Q: What does ML-r2SCAN+rVV10 give for aluminum bismuth oxide glass (Bi/(Al+Bi) = 0.32) (remark: a learned potential made the glass)?
A: The formation energy is -2.6 eV/atom.

Task: estimate the ML-r2SCAN with HSE06 band edges result for a Bi dopant on a Ge site (Bi_{Ge}) in Ge₇Si₂₅ (No. 1) (remark: further charges may be stable).
Answer: transition level above valence band (0/-1) 1.1 eV

Task: estimate the ML-r2SCAN+rVV10 result for KNdHgTe₃ (No. 11).
Answer: energy of formation -1.2 eV per atom

Task: estimate the ML-DFT (r2SCAN) result for the (331) face of Ca₄MgIr (No. 216).
Answer: surface energy 0.6 J/m²

Task: estimate the ML-DFT (r2SCAN) result for Gd4HfMnPt2O12 (Cmmm).
Answer: mean electron mass 2.4 electron masses

Q: What does ML-r2SCAN+rVV10, with HSE06's ε∞ give for MnTe (No. 186)?
A: The static permittivity is 8.

Task: estimate the ML-DFT (r2SCAN) result for amorphous Si50Mg31Al19 oxide (remark: a learned potential made the glass).
Answer: static dielectric constant 6.4

Q: What does ML-r2SCANh give for NdTl12BBr6O6 (Amm2)?
A: The electronic permittivity is 5.2.

Task: estimate the ML-DFT (r2SCAN) result for ordered Zr₂Ga₂.₅Al₀.₅ (No. 83).
Answer: bulk modulus 114 GPa

Q: What does ML-DFT (r2SCAN) give for Zn₃Cu₂Al (No. 10)?
A: The bulk modulus is 116 GPa.

Q: What does ML-r2SCAN+rVV10 with HSE06 band edges give for ML BiOCl in contact with RuO₂(110) (remark: this method failed a lab check)?
A: The electron barrier is 0.5 eV.

Task: estimate the ML-r2SCAN with HSE06 band edges result for Pb on diamond(001) (remark: this method failed a lab check).
Answer: electron barrier 4.5 eV

Task: estimate the ML-hybrid DFT (HSE06) result for AlLaSiTaOx glass (Al:La:Si:Ta = 53:21:17:9) (remark: a learned potential made the glass).
Answer: estimated gap with tail states 5.4 eV

Task: estimate the ML-r2SCAN+rVV10 result for Na₂Pd(OH)₆ (2L) (remark: this method failed a lab check).
Answer: work of separation 0.60 J/m²

Task: estimate the ML-HSE06 with spin–orbit coupling result for a CdSe/AlAsSb (Sb content 81.25%) heterostructure, pseudomorphic on Zn₀.₆₂₅Cd₀.₃₇₅Se(001) (remark: this method failed a lab check).
Answer: electron barrier from the first layer into the second 1.0 eV

Task: estimate the ML-DFT (r2SCAN) result for AgCd₂InS₄ (No. 121).
Answer: bulk modulus 60 GPa